# Output of a DFT surrogate for known or invented materials

AlAgCuTm [No. 216], neutral copper-site vacancy; ML-DFT-r2SCAN (remark: 4f moments left out); net moment change per monovacancy (ΔM_vac) 0.000 Bohr magnetons
AlAgBa2 [No. 38], neutral barium-site vacancy; ML-DFT-r2SCAN; net moment change per monovacancy (ΔM_vac) 0.005 Bohr magnetons
Cd3MgSc2As2S4 [No. 6], neutral sulfur-site vacancy; ML-r2SCAN+rVV10; net moment change per monovacancy (ΔM_vac) 0.001 Bohr magnetons
Zr3La2O6 [No. 12], neutral oxygen-site vacancy; ML-DFT-r2SCAN; net moment change per monovacancy (ΔM_vac) 0.002 Bohr magnetons
CoZr3C6 [No. 36], neutral carbon-site vacancy; ML-DFT-r2SCAN; net moment change per monovacancy (ΔM_vac) 0.012 Bohr magnetons
VRuAs [Pnma], neutral V vacancy; ML-DFT-r2SCAN; net moment change per monovacancy (ΔM_vac) 1.878 Bohr magnetons
AcPt2Rh [P63/mmc], neutral Pt vacancy; ML-DFT-r2SCAN; net moment change per monovacancy (ΔM_vac) 0.001 Bohr magnetons
LiB6C [No. 38], neutral boron-site vacancy; ML-DFT-r2SCAN; net moment change per monovacancy (ΔM_vac) 0.919 Bohr magnetons
Hf10PdSn5 [I422], neutral Pd vacancy; ML-DFT-r2SCAN; net moment change per monovacancy (ΔM_vac) 0.004 Bohr magnetons
BiPd5Mg2 [No. 139], neutral bismuth-site vacancy; ML-DFT-r2SCAN; net moment change per monovacancy (ΔM_vac) 0.000 Bohr magnetons
Ir7Y3B2 [No. 166], neutral yttrium-site vacancy; ML-DFT-r2SCAN; net moment change per monovacancy (ΔM_vac) 0.000 Bohr magnetons
Y16BiMo15O48 [Ibam], neutral O vacancy; ML-r2SCAN+U; net moment change per monovacancy (ΔM_vac) -0.001 Bohr magnetons
InScPt2 [No. 123], neutral scandium-site vacancy; ML-DFT-r2SCAN; net moment change per monovacancy (ΔM_vac) -0.003 Bohr magnetons
Re4LaGe2 [No. 58], neutral germanium-site vacancy; ML-DFT-r2SCAN; net moment change per monovacancy (ΔM_vac) 0.003 Bohr magnetons
Ga2SiAu [Pm-3m], neutral Si vacancy; ML-DFT-r2SCAN; net moment change per monovacancy (ΔM_vac) -0.002 Bohr magnetons
Ir6CuGa3La2Sr [No. 9], neutral gallium-site vacancy; ML-DFT-r2SCAN; net moment change per monovacancy (ΔM_vac) 0.002 Bohr magnetons
UPr4LiO8 [No. 65], neutral oxygen-site vacancy; ML-DFT-r2SCAN (remark: 4f moments left out); net moment change per monovacancy (ΔM_vac) 0.021 Bohr magnetons
AuAgS2 [No. 160], neutral silver-site vacancy; ML-DFT-r2SCAN; net moment change per monovacancy (ΔM_vac) -0.001 Bohr magnetons
YInO3 (yttrium indate) [No. 36], neutral oxygen-site vacancy; ML-HSE06+D3; net moment change per monovacancy (ΔM_vac) 0.003 Bohr magnetons
NiSr2C3N [No. 119], neutral nitrogen-site vacancy; ML-r2SCAN+U; net moment change per monovacancy (ΔM_vac) 0.013 Bohr magnetons
Ti2Si3Pt10 [No. 164], neutral platinum-site vacancy; ML-DFT-r2SCAN; net moment change per monovacancy (ΔM_vac) 0.001 Bohr magnetons
Ag2SiS3 [No. 36], neutral silver-site vacancy; ML-DFT-r2SCAN; net moment change per monovacancy (ΔM_vac) -0.001 Bohr magnetons
GaNi6Se2 [No. 107], neutral selenium-site vacancy; ML-r2SCAN+rVV10; net moment change per monovacancy (ΔM_vac) 0.004 Bohr magnetons
Pu3Cu2O10 [No. 14], neutral oxygen-site vacancy; ML-DFT-r2SCAN; net moment change per monovacancy (ΔM_vac) 2.070 Bohr magnetons